Ce0.2Nd0.8O1.875 is characterized by a room-temperature ML-estimated electronic dielectric constant of 4.90.
Quick answer: C2CdN2S2 has a room-temperature ML-estimated high-frequency relative permittivity of 3.26.
Summary
Ba2Mg2Co12O22
ML-estimated electronic dielectric constant: 5.0